{"compound": "orthorhombic C4H5Y3O5", "space_group": "No. 36", "method": "ML-r²SCAN+rVV10", "ΔE(VB1–VB2) [eV]": 0.003}
{"compound": "C7H8O2Cr", "space_group": "P21/c", "method": "ML-r²SCAN + SOC", "energy separation of the spin-split conduction bands [meV]": 0.0}
{"compound": "monoclinic Zn2Au2O3", "space_group": "No. 15", "method": "ML-r²SCAN+D4", "mean atomic volume [Å³ per atom]": 13.6}
{"compound": "AlGe2P", "space_group": "R3m", "method": "ML-r²SCAN+rVV10", "effective hole mass for density of states calculations [mₑ]": 0.80}
{"compound": "tetragonal Y2NiAg3Sn4", "space_group": "No. 115", "method": "ML-r2SCAN", "interband contribution to ε_2 at 0.75 eV": 34.4}
{"compound": "monoclinic AuYGa2", "space_group": "No. 11", "method": "ML-r2SCAN", "Fermi-level DOS including spin-orbit effects [per eV per atom]": 0.272}
{"compound": "rhombohedral MoAl4C3", "space_group": "No. 160", "system": "(11-20) face", "method": "ML-r2SCAN", "isotropic part of the surface stress tensor (positive for tension) [N/m]": 1.01}
{"compound": "orthorhombic V3Nb", "space_group": "No. 71", "method": "ML-r2SCAN", "interband contribution to ε_2 at 0.5 eV": 95}